Estimates, from a fitted model

# ML-estimated incompressibility [GPa]; ML-estimated Debye temperature [kelvins]; ML-estimated thermal conductivity λ [W/(m K)]; ML-estimated highest Raman-active frequency [cm-1]
RbSrVO4, 49.1 316 1.77 896
Ba0.25Ca0.75NiB0.97N0.94, 111 447 17.4 1147
NdFeAsO0.9F0.1, 96 317 3.18 468
AgRuC, 169 333 19.0 848
C4K4O6Ru, 27.7 278 1.54 1596
Al-In compound Al21In25, 54 193 111 217
sodium iron tin oxide (NaFe0.85Sn1.15O4) (Pnma, #62), 143 508 5.00 728
C3Fe2O12Sr3, 96 457 3.61 1401
Br2EuGd2O13Ti2, 92 350 2.16 847
praseodymium ruthenium germanide (PrRu4Ge12), 132 353 2.96 303
RbAlS2, 24.6 218 1.66 507
Ba2Lu3NO9, 111 330 1.70 1031
BaHg3S4, 39.6 173 0.479 325
LaMn0.14Ga0.86O3, 171 466 3.75 703
AuH, 59 160 10.5 969
Be-Co-Ni compound Be6CoNi, 146 767 54 725